Estimated by a model fitted to DFT

At the surrogate HSE06 level, carbon in place of one oxygen atom paired with substitutional copper on the germanium sublattice in α-quartz GeO2 (space group P3121) shows a binding energy of the complex formed via C_O(0) + Cu_Ge(-3) → C_O–Cu_Ge(-3) of 0.41 eV.

According to ML-estimated HSE06, Lu on Hf's site next to interstitial K in monoclinic HfO2 has a binding energy (Fermi level at mid-gap) of 0.35 eV.

According to ML-estimated HSE06, the 1NN complex of the Ge-on-Sr substitution with the Ge-on-Sr substitution in antiferrodistortive SrTiO3 has a neutral-state association energy of 0.43 eV.

At the ML-predicted HSE06 level, interstitial K next to interstitial Li in quartz (SiO2) (space group P3221) shows a binding energy of the complex formed via K_i(+1) + Li_i(+1) → K_i–Li_i(+2) of -1.02 eV.

According to ML-predicted HSE06, In on Zr's site next to Li on Zr's site in monoclinic ZrO2 (space group P21/c) has a neutral-state association energy of 1.03 eV.

According to ML-estimated HSE06, the Mg_Si-S_Si pair in 4H-SiC has a complex binding energy for total charge +1 of 1.38 eV.

At the ML-estimated HSE06 level, a Fe_i interstitial beside Ba at a Zn site in zinc-blende ZnS (space group F-43m) shows a binding energy for E_F pinned at the valence band's top of 0.26 eV.

According to estimated HSE06, As substituting for P paired with As occupying one P site at nearest-neighbour distance in zinc-blende GaP (space group F-43m) has a fixed-charge binding energy for As_P(0) + As_P(0) → As_P–As_P(0) of -0.02 eV.